These calculated values have been blurred a little, so none is exact

Within approximate HSE06, the first-neighbour pair formed by the Y_Hf substitutional defect and Sc at a site normally held by Hf in monoclinic HfO2 (remark: the host may rearrange around Sc_Hf–Y_Hf(+1); the host may rearrange around Sc_Hf(+1)) is found to have a fixed-charge binding energy for Sc_Hf(+1) + Y_Hf(0) → Sc_Hf–Y_Hf(+1) of 1.51 eV.